ML estimates for materials that may not exist (not simulated directly).

Compound; Space group; Method; Result
Ca₂SiSn₂Bi; P4̄3m, no. 215; ML-r²SCAN; Drude plasma frequency 4.11 eV
monolayer MoSi2N4 on Al(100); -; ML-r2SCAN+rVV10; Wad (unrelaxed) 0.30 J m⁻²